Estimated by a model fitted to DFT

* Rh(111) covered by TmAu(110): ML-predicted r²SCAN+rVV10 W_sep 4 J m-2
* TmIn3(111) covered by Pd(111): ML-predicted r²SCAN+rVV10 W_sep 3.5 J m-2
* Fe2O3(01-12) covered by GdNbO4(010): ML-predicted r²SCAN+rVV10 W_sep 1.9 J m-2
* C2/m BaBiO3(010) on R-3m KHoS2(10-14): ML-predicted r²SCAN+rVV10 W_sep 1 J m-2
* Fm-3m Ir(110) on R-3m NaYS2(0001): ML-predicted r²SCAN+rVV10 (remark: this method failed a lab check: work of separation) W_sep 0.9 J m-2
* CaTiO3(001) covered by Co2FeSi(110): ML-predicted r²SCAN+rVV10 (remark: this method failed a lab check: work of separation) W_sep 1.7 J m-2
* LaZn(111) covered by Cd(0001): ML-predicted r²SCAN+rVV10 W_sep 1.6 J m-2
* NaI(100) covered by LuIr2(111): ML-predicted r²SCAN+rVV10 (remark: this method failed a lab check: work of separation) W_sep 0.9 J m-2